A machine-learned model estimated all of the following values to approximate the stated functional; they are not calculations or measurements. Some random noise has been added.

[ML-DFT (r2SCAN)] The segregation energy (energy change on moving the dopant from inside the semiconductor to its most stable interface site) for Ge on the Si sublattice at the interface of Si(110) with an overlayer of Au (remark: an idealized interface) is 0.1 eV.
At the ML-r2SCAN+rVV10 level, the relaxed work of separation (impurity left on the energetically preferred surface) for the Sb(0001)/LaPO₄(010) (monazite structure) stack with 4.6 F atoms per square nanometre between the layers (remark: this method failed a lab check: a work of adhesion's change between two substrates) is 0.5 J m⁻².
If ML-hybrid DFT (HSE06) is used for a nearest-neighbor S_O–Ta_Sc pair in C-type Sc2O3, the resulting binding energy of the complex (energy cost of separating the pair) for neutral defects is -0.1 eV.
For the interfacial dopant segregation energy of an extra Au atom between lattice sites at the interface of Si(111) with an overlayer of CaGe₂ (remark: an idealized interface), ML-DFT (r2SCAN) yields -1.54 eV.
Turning to N on the Si sublattice at an interface site in the Ta₅Si₃ (relaxed from COD 1528331)/Si(111) stack (remark: an idealized interface), the ML-DFT (r2SCAN) best-site segregation energy amounts to -2.6 eV.
Evaluating the interfacial work of separation (both surfaces relaxed, impurity retained by the one that binds it more strongly) for a layer of Au(001) on a substrate of NiSi(011) (MnP structure) with F impurities at 6.0e14 cm⁻² sandwiched between them (remark: this method has passed no lab check, and failed one on pairs that react) with ML-r2SCAN+rVV10 gives 0.6 J m⁻².
ML-DFT (r2SCAN) | Mg substituting for Ge at an interface site in the Zr₂Si/Ge(001) stack (remark: an idealized interface) | segregation energy (dopant energy at the best interface site minus that inside the semiconductor) | about -2.06 eV
Within ML-hybrid DFT (HSE06), the binding energy (positive if they attract) (between neutral defects) for a vacant Si site adjacent to a Na substitutional on Si in sinoite (disilicon dinitride oxide) comes to 4.37 eV.
Checked the ML-DFT (r2SCAN) segregation energy per atom (most stable interface position minus a position inside the semiconductor) for a single C atom replacing Si at the interface between Sr and Si(001) (remark: an idealized interface) and got -0.4 eV.
The ML-r2SCAN+rVV10 data give the relaxed adhesion energy (work per area to split the interface, minimized over which surface keeps the impurity) for Cu(111)/TiO₂(110) (rutile structure) with a sheet density of 3.9e14 B atoms per cm² between film and substrate (remark: this method failed a lab check: a work of adhesion's change between two substrates) as 1.6 J m⁻².
